Output of a DFT surrogate for known or invented materials

With ML-r2SCAN, we obtain for Ni2Ti2Al (I4/mmm) a sunlight absorbed by an opaque piece of 43.3 %.